Estimates, from a fitted model

Columns: ML-estimated volume per atom [Å³]; ML-estimated Debye temperature [K]; ML-estimated highest phonon frequency [cm⁻¹]; ML-estimated Young modulus [GPa]
Al2Zn0.92Cu0.08O4: 9.44, 736, 777, 270
Ge2N2S: 16.04, 442, 813, 120
SbCNBr4O: 28.0, 121, 1692, 12
CoH10Al6O5: 9.31, 665, 2009, 120
Sr3AlSe4Br (space group Pnma, #62): 28.2, 223, 365, 52
EuAl2P2: 22.3, 369, 426, 110
K8WC2N2O3: 21.8, 224, 1483, 28
Rb3Ag21Te12O16: 20.7, 147, 522, 31
RbClO2: 19.89, 187, 881, 23
Ca3CoRh3O9: 11.11, 422, 639, 170
Sc7CuBr12: 26.4, 211, 284, 39
Ba6Sr9Ta7P9S19: 26.2, 240, 442, 63
ZrSn2PH3Cl2O3: 16.79, 227, 2041, 40
Cs2Sr4Nb6WO23: 14.65, 375, 964, 130
Al2Cu2FeO6: 10.23, 550, 771, 190
LiCoGa2: 12.75, 382, 407, 130
ReMgSi: 15.64, 368, 428, 200
La2P2ClO9: 14.22, 414, 1135, 100
Bi3MnInS7: 23.6, 209, 314, 56
Zn2B3H13O13: 8.18, 432, 3964, 51
ScN5O14: 13.53, 284, 1750, 25
LuCu2O4 (space group R-3m): 10.78, 413, 656, 170
Tm3NdTe6: 31.4, 194, 169, 64
CuBiTe2O8: 13.02, 345, 820, 120
SnBH6C2F5: 11.21, 211, 3017, 13
SnPH2CO5: 12.36, 270, 2704, 33
NdCe0.6Gd0.4O3: 15.50, 367, 588, 150
Li2CdBr4: 25.6, 175, 258, 26
Pd2W: 14.68, 358, 220, 290
K2CdBr4: 33.9, 143, 184, 18
LuBaNd5O10: 15.94, 375, 622, 160
NaSi4O3N2H4Br: 14.49, 332, 2420, 37